# Neural-network predictions (not calculations)

formula	space group	method	remark	result
cubic Bi2 Co12 Ti1 Y3	F-43m, cubic	ML-r2SCAN	-	B_0 119 GPa
Fm-3m NdSe(100) on P6222 NbGe2(0001)	-	ML-r2SCAN+rVV10	this method failed a lab check	W_sep 1.77 J/m2
Zr3Pd2Zn	P4/mmm	ML-r2SCAN	-	estimated energy band gap 0.00 eV
monoclinic As2 Co1 O8 Ra2	P2_1, monoclinic	ML-HSE06	-	high-frequency dielectric constant 2.98